* Ti2Te12Pd4Pt [P4/nmm]: ML-r²SCAN+rVV10 density 7.7 g/cc
* V5Ge3 [I4/mcm, #140]: ML-r2SCAN rms band velocity at the Fermi level 1.8 ×10⁵ m/s
* Sr16Ni15RuO48 [P1]: ML-r²SCAN+U magnetic energy difference ΔE = E_other − EFM (lowest-energy other order) -1 meV per magnetic atom
* ordered K0.5Rb1.5Al0.25Ga0.75F6 [P-3m1, #164]: ML-r2SCAN frequency of the uppermost LO branch as q → 0 656 cm^-1
* SrPd2Zn [R-3m, #166]: ML-r2SCAN ρλ along the most favorable axis 11 ×10⁻¹⁶ Ω m²
* WPb [Pm-3m]: ML-r2SCAN real permittivity ε′ at 633 nm 6
* Ni7Al22O40 [Cm, #8]: ML-r2SCAN ratio of bulk to shear moduli (K/G) 2.1
* Mg2TiRh8 [I-4m2, #119]: ML-r2SCAN luminous transmittance T_lum for a 10 nm thin film 11 %
* Ca4PdO6 [R-3c, #167]: ML-r2SCAN frequency of the uppermost LO branch as q → 0 627 cm^-1
* BaSrCr2InAg2 [I-4m2, #119]: ML-r2SCAN solar energy absorption of an opaque layer 45 %
* Sr7Cu5Ge10 [R-3m]: ML-r2SCAN lowest of the three principal unscreened plasma energies 1.1 eV
* Y2MnGa10 [I4/mmm, #139]: ML-r2SCAN maximum plasma frequency 4.3 eV